ML-r²SCAN+rVV10 with HSE06 band edges gives Ca replacing Ge in GeO in No. 129 (at the chemical potential limit most favorable to the defect) (remark: further charges may be stable) a formation energy at the VBM for charge state 0 of 1.24 eV.

ML-r²SCAN with HSE06 band edges gives N replacing O in zinc tungsten oxide Zn2WO4 in No. 15 (at the chemical potential limit most favorable to the defect) (remark: further charges may be stable) a formation energy at the VBM for charge state 0 of 1.29 eV.